Properties predicted by machine learning for materials that may not exist

According to ML-r²SCAN, Tl₂LiAlF₆ (P1̄) has an effective mass of holes of 2.01 m_0.
According to ML-r²SCAN, Mn₄Si₃GeN₈ (Pna2₁) has an effective mass of holes of 3.4 m_0.